Approximate values from a learned model for materials that may not exist (not simulated directly):

Formula  Symmetry  System  Method  Remark  Acceptor ionization energy (0/−) [eV]
Na2AlGaS4  I-4, no. 82  vacant Ga site  ML-hybrid DFT (HSE06)  further charges may be stable  1.68
MgCrVS4  Imma, no. 74  substitutional Cu impurity at the Mg site  ML-r²SCAN+rVV10 with HSE06 band edges  further charges may be stable  0.75
In3AlO6  R-3, no. 148  substitutional Mg impurity at the In site  ML-r²SCAN with HSE06 band edges  further charges may be stable  1.08
BaHf4(PO4)6  R-3, no. 148  vacant O site  ML-DD-RSH-CAM  further charges may be stable  8.04